Estimates, from a fitted model

ML-estimated shear modulus μ [GPa]
NiB0.728C0.182: 85
AlS5TbZr: 38.8
Ti0.6195Cs0.2655Cr0.112O0.0018 (Im-3m): 12.2
S3Sn: 18.8
SmCo9P4: 89
Ba0.42Ni4Sb9.7Sn2.3: 41.6
Fe3O12Sc2Si3: 70
NaO2Tb: 58